Ga-Si-O glass (cation ratio Ga:Si = 76:24) by ML-r²SCAN with HSE06's shift (remark: a learned potential made the glass; this method failed a lab check) → predicted Tauc bandgap E$_g$ 3.9 eV
Bi$_2$MnSiO$_6$ (space group #1), at 300 K by ML-r²SCAN+U → lattice thermal conductivity κ$_{pure}$ of isotopically pure material 1.7 W/mK
TiV(PO4)2 (space group P1) by ML-r²SCAN+U → bulk modulus K 140 GPa
Sr6Bi3As (space group P21/c), (10-1) surface by ML-r²SCAN+rVV10 → surface formation energy 0.6 J m⁻²
Fm-3m Rb2TeCl6(111) on Cmcm CaPtO3(110) by ML-r²SCAN+rVV10 (remark: this method failed a lab check) → interface separation energy 0.8 J m⁻²
AgSbB2O6 (space group P43) by ML-DFT-r2SCAN → static k value 8
amorphous Ni46Ti27Ga19Si8 oxide by ML-r²SCAN with HSE06's shift (remark: a learned potential made the glass; this method failed a lab check) → predicted Tauc bandgap E$_g$ 4.1 eV
HfNbCoSi$_2$ (space group #12) by ML-DFT-r2SCAN → predicted band-gap energy 0.0 eV
YInSe$_3$ (space group #62) by ML-DFT-HSE06 → predicted band-gap energy 1.6 eV
RhTe$_2$/1L HfSe$_2$ junction by ML-r²SCAN+rVV10 → ideal work of separation (unrelaxed) 0.3 J m⁻²
Ac$_2$SiTeAs$_2$Se$_3$ (space group #122) by ML-r²SCAN+rVV10 (remark: without LO-TO splitting) → highest phonon wavenumber at q = 0 (without LO–TO splitting) 440 cm^-1
F-43m AlSb(110) on Pnma GeS(001), fit 2 by ML-r²SCAN+rVV10 (remark: this method failed a lab check) → interface separation energy 0.4 J m⁻²